Surrogate-model predictions

Task: estimate the surrogate DFT-r2SCAN result for C migration by the vacancy mechanism in Au (space group Fm-3m) (fcc, on Au's site, paired with a vacancy of Au).
Answer: migration barrier 0.4 eV

Q: What does estimated DFT-HSE06 give for the complex formed by phosphorus on the yttrium site and chlorine at an interstitial site (P_Y–Cl_i) in cubic yttrium sesquioxide (space group Ia-3) (remark: shallow levels aren't counted)?
A: The transition level above valence band (+3/+2) is 1.59 eV.